Machine-learning estimates, not calculations

Within ML-predicted HSE06, a complex of a chromium interstitial defect and a carbon substitutional on gallium in wurtzite GaN (remark: shallow levels aren't counted) is found to have a transition level above valence band (+2/+1) of 1.81 eV.